Properties predicted by machine learning (not simulated directly)

crystal, space group, theory, result
ScVGa4, "Immm, No. 71", ML-r²SCAN, interband part of Im ε(ω) at a photon energy of 0.5 eV 39.9
MgLa2SnO6, "R-3, No. 148", ML-r²SCAN, valence-band hole effective mass within the ab plane 1.93 mₑ